Surrogate-model predictions

cubic boron arsenide, pair made of substitutional Ni on the B site and Ni at an interstitial site | surrogate hybrid DFT (HSE06) (remark: shallow levels aren't counted) | ε(0/-) − Ev 0.82 eV
m-hafnium oxide, pair made of substitutional F on the O site and substitutional La on the Hf site | ML-predicted hybrid DFT (HSE06) (remark: shallow levels aren't counted) | ε(2+/+) − Ev 0.2 eV
β-Si3N4 (space group P63/m), Be on Si's site next to Si on N's site | ML-hybrid DFT (HSE06) (remark: shallow levels aren't counted) | ε(3+/2+) − Ev 1.05 eV
hexagonal lanthanum oxide (space group P3̄m1), pair made of substitutional N on the O site and substitutional Si on the O site | ML-hybrid DFT (HSE06) (remark: shallow levels aren't counted) | ε(+/-) − Ev 3.37 eV
bixbyite indium oxide (space group Ia3̄), pair made of substitutional N on the O site and substitutional Sr on the In site | ML-estimated hybrid DFT (HSE06) (remark: shallow levels aren't counted) | ε(+/-) − Ev 2.22 eV
α-gallium nitride, pair made of substitutional Be on the Ga site and a N interstitial | estimated hybrid DFT (HSE06) (remark: shallow levels aren't counted) | ε(2+/+) − Ev 0.87 eV
tetragonal hafnium silicate (HfSiO₄) (space group I4₁/amd), pair made of substitutional C on the Si site and F at an interstitial site | ML-predicted hybrid DFT (HSE06) (remark: shallow levels aren't counted) | ε(0/-) − Ev 2.12 eV
m-zirconia, pair made of substitutional Si on the Zr site and K at an interstitial site | ML-estimated hybrid DFT (HSE06) (remark: shallow levels aren't counted) | ε(+/0) − Ev 4.6 eV
monoclinic gallium oxide, pair made of substitutional B on the Ga site and an O interstitial | ML-hybrid DFT (HSE06) (remark: shallow levels aren't counted) | ε(+/0) − Ev 1.6 eV
4H-silicon carbide (space group P6₃mc), pair made of substitutional As on the C site and substitutional Cl on the C site | ML-hybrid DFT (HSE06) (remark: shallow levels aren't counted) | ε(4+/3+) − Ev 1.32 eV
diamond cubic silicon (space group Fd3̄m), pair made of substitutional N and Mn at an interstitial site | surrogate hybrid DFT (HSE06) (remark: shallow levels aren't counted) | ε(+/0) − Ev 0.54 eV
α-quartz silica, pair made of substitutional F on the O site and an O interstitial | ML-estimated hybrid DFT (HSE06) (remark: shallow levels aren't counted) | ε(+/0) − Ev 1.49 eV
C (space group Fd-3m), interstitial Fe next to interstitial Ni | ML-estimated hybrid DFT (HSE06) (remark: shallow levels aren't counted) | ε(2+/+) − Ev 1 eV
wurtzite aluminum nitride (space group P6₃mc), pair made of substitutional Ta on the Al site and substitutional Y on the Al site | surrogate hybrid DFT (HSE06) (remark: shallow levels aren't counted) | ε(+/0) − Ev 4.25 eV
alpha-quartz GeO2 (space group P3121), Se on O's site next to interstitial Li | ML-hybrid DFT (HSE06) (remark: shallow levels aren't counted) | ε(2+/+) − Ev 0.92 eV
theta-alumina, pair made of substitutional C on the O site and F at an interstitial site | ML-hybrid DFT (HSE06) (remark: shallow levels aren't counted) | ε(5+/3+) − Ev 0.4 eV